Surrogate-model predictions

ML-estimated DFT-HSE06 run on 4H-silicon carbide (space group P63mc), titanium on the silicon site next to chlorine on the carbon site (remark: shallow levels aren't counted) finished: transition level above valence band (+1/0) = 2.64 eV